Surrogate-model predictions

When the complex formed by Si on a lattice site and the Li interstitial in diamond (C) is calculated with ML-HSE06, the pairing energy ((Si<sub>C</sub>-Li<sub>i</sub>)′ formed from Si<sub>C</sub><sup>×</sup> + Li<sub>i</sub>′, positive if bound) is 1.14 eV.